Estimated by a model fitted to DFT

Task: estimate the ML-estimated r²SCAN+rVV10 result for InNbO4(11-1) on a CaO(100) substrate.
Answer: ideal work of separation 1.11 J/m^2

Task: estimate the ML-estimated r²SCAN+rVV10 result for the CuPd(110)/HfC(110) interface (remark: this method has passed no lab check, and failed one on pairs that react).
Answer: ideal work of separation 4.24 J/m^2

Task: estimate the ML-estimated r²SCAN+rVV10 result for VN(100) on a LuPd(110) substrate.
Answer: ideal work of separation 2.18 J/m^2

Task: estimate the ML-estimated r²SCAN+rVV10 result for Pnma PtSi(101) on P63/mmc Nb2AlC(0001).
Answer: ideal work of separation 4.44 J/m^2

Task: estimate the ML-estimated r²SCAN+rVV10 result for I4/m Ti5Te4(100) on P-6m2 WN(0001).
Answer: ideal work of separation 1.87 J/m^2

Q: What does ML-estimated r²SCAN+rVV10 give for the Pd(111)/LaPO4(010) interface (remark: this method failed a lab check: a work of adhesion's change between two substrates)?
A: The ideal work of separation is 0.73 J/m^2.

Q: What does ML-estimated r²SCAN+rVV10 give for ScNbO4(010) on a ScTaO4(010) substrate?
A: The ideal work of separation is 2.15 J/m^2.

Task: estimate the ML-estimated r²SCAN+rVV10 result for SrHfO3(001) on an InSb(110) substrate.
Answer: ideal work of separation 0.65 J/m^2